Machine-learning estimates, not calculations

{"compound": "zinc-blende GaAs", "space_group": "F-43m", "system": "complex of a C_i interstitial and a Li atom at an interstitial site", "method": "surrogate HSE06", "remark": "shallow levels aren't counted", "transition level above valence band (+1/0) [eV]": 0.74}
{"compound": "wurtzite GaN", "space_group": "P63mc", "system": "Y in place of one Ga atom next to a N_i interstitial", "method": "ML-HSE06", "binding energy of the complex formed via Y_Ga(0) + N_i(0) → Y_Ga–N_i(0) [eV]": 0.32}
{"compound": "Ge", "space_group": "Fd-3m", "system": "manganese migration by the interstitial mechanism, diamond-cubic, charge +1", "method": "ML-HSE06", "migration barrier [eV]": 0.41}
{"compound": "monoclinic ZrO2", "system": "Ba substituting for Zr directly beside one Y atom in place of a host Zr atom", "method": "ML-HSE06", "binding energy in the neutral charge state [eV]": 0.66}
{"compound": "crystalline InGaZnO4, with Ga and Zn ordered in rows", "system": "nearest-neighbour pair of the La_Zn substitutional defect and Na substituting for Zn", "method": "estimated HSE06", "energy released by the reaction La_Zn(+1) + Na_Zn(0) → La_Zn–Na_Zn(+1) [eV]": 0.2}
{"compound": "ZnO", "space_group": "P63mc", "system": "interstitially diffusing Ti with charge +1, wurtzite", "method": "ML-predicted r2SCAN", "energy barrier for diffusion (excluding formation) [eV]": 1}
{"compound": "zinc-blende GaP", "space_group": "F-43m", "system": "complex of interstitial H and Ge on the Ga sublattice at nearest-neighbour separation", "method": "estimated HSE06", "remark": "shallow levels aren't counted", "+2/0 thermodynamic level (from VBM) [eV]": 0.68}
{"compound": "polar orthorhombic HfO2", "system": "nearest-neighbor pair of a Re_Hf substitution and a Lu atom occupying a Hf site", "method": "ML-HSE06", "remark": "shallow levels aren't counted", "location of ε(-2/-3) above the valence band edge [eV]": 5.11}